Formula	Space group	Case	Functional	Result
Rh4 Se3 Si1 Sr2	P-4m2	-	ML-r2SCAN	least unscreened plasma energy over polarisations 1.83 eV
Ca3 O1 P2 Sr1	R-3m	-	ML-r2SCAN	highest longitudinal phonon frequency at gamma 463 cm-1
BaCaS2	Cm	-	ML-r2SCAN+rVV10	electron mass (along c) 0.52 m_e
C2/m TaAs2 (10-1)/Fm-3m CdO (100), lattice match 2	-	-	ML-r2SCAN+rVV10	interface dipole 1.28 eV
Ti3NSb3	Pnma	-	ML-HSE06	net moment 0.000 μB per atom
Ca-Cu-Ga compound Ca3Cu8Ga	R3m	-	ML-r2SCAN	transverse sound speed 2.16 km/s
rubidium gadolinium oxide RbGdO2	R-3m	-	ML-r2SCAN	vibrational free energy (298 K) -4 meV/atom
P4mm PbTiO3 (100)/I-42m Cu2WS4 (001) interface, lattice match 2	-	-	ML-r2SCAN+rVV10 with HSE06 band edges	conduction offset (film less substrate) 1.33 eV
Cl1 Pr1 S2 Zn1	P4/nmm	-	ML-r2SCAN+rVV10 and r2SCAN	hole polaron mass 1.96 m_e
potassium uranium bromide K2UBr6	P-31m	-	ML-r2SCAN+rVV10 shifted to the HSE06 gap	refractive index at 589 nm (across c) 1.74
strontium yttrium oxide Sr2Y2O5	C2/m	(20-1) slab	ML-r2SCAN	filled surface states above valence top 0.208 eV
C4H8N2O3	P21	-	ML-r2SCAN+rVV10	predicted band gap with spin-orbit coupling 4.76 eV